A fitted model's guesses for possibly hypothetical materials

When Fe2MnC (space group Fm-3m) is calculated with ML-DFT-PBEsol, the electron-phonon resistivity at 300 K is 54 μΩ-cm.
When amorphous Ta54Se36Y6Sr4 oxide is calculated with an ML model of a learned potential, the density is 5.48 g/cm3.